Estimates from a network trained on simulations for real and hypothetical materials (not simulated directly)

orthorhombic CrB(010)/zinc-blende ZnTe(110) stack; ML-r²SCAN+rVV10 with HSE06 band edges (remark: this method failed a lab check); Schottky barrier height for electrons 0.97 eV
PdGa–α-Ga₂O₃(0001) interface; ML-r²SCAN with HSE06 band edges (remark: this method failed a lab check); Schottky barrier height for electrons 1.30 eV
zinc fluorosilicate in R3̄, #148, Si on the Zn site; ML-r²SCAN with HSE06 band edges (remark: further charges may be stable); donor level (+1/0) above Ev 6.23 eV
HfCo₂Ga₃ in P6/mmm, #191, (101̄0)-oriented surface; ML-r2SCAN; vacuum work function 4.33 eV
CsSrLaSc₅Te₈ in C222, #21; ML-r²SCAN+rVV10; predicted energy gap 0.00 eV
RbIn2(HPO4)(PO4) in P-1, (010) surface, from the bulk band edges; ML-r2SCAN; E_vac − E_VBM 6.57 eV
amorphous Se-As-Si (29 at.% As and 5 at.% Si, balance Se); ML-r²SCAN+D3 (remark: a learned potential made the glass); energy of formation (E_form) -0.07 eV atom⁻¹
GaAs₀.₂₅Sb₀.₇₅/Cd₀.₁₈₇₅Mg₀.₈₁₂₅S₀.₁₂₅Se₀.₈₇₅ interface, strained to ZnSe (001); ML-HSE06 + spin-orbit coupling (remark: this method failed a lab check); ΔEv (first layer relative to the second layer) 2.36 eV
SrBr₂·6H₂O in P321, #150, missing H atom, in the growth that favours it most; ML-r²SCAN+rVV10 with HSE06 band edges (remark: further charges may be stable); E_form (EF at midgap) 0.50 eV
GaO2 in Pnma, interstitial Be, in the growth that favours it most; ML-r²SCAN+rVV10 with HSE06 band edges (remark: further charges may be stable); E_form (EF at midgap) 1.90 eV
Ti–4H-SiC(0001̄) interface; ML-r2SCAN; interface energy per unit area -1.45 J m⁻²
In4N3 in I4/mmm; ML-r2SCAN; formation energy from the elements 0.14 eV atom⁻¹
amorphous zinc gallium tin oxide (Zn₀.₈Ga₀.₁₃Sn₀.₀₇O₁.₁₃₅); ML-r²SCAN+rVV10 (remark: a learned potential made the glass); modulus of elasticity 96 GPa
NaCl-type chromium monocarbide; ML-r²SCAN, quasi-harmonic to first order; direction-averaged linear expansion coefficient αL(300 K) computed with the r2SCAN functional 8.1 10⁻⁶/K
Cu₆Se₂S in C2/m, #12; ML-r2SCAN; formation energy from the elements -0.11 eV atom⁻¹
BeP₅C₂N₃ in Cmcm, #63; ML-r2SCAN; predicted energy gap 0.88 eV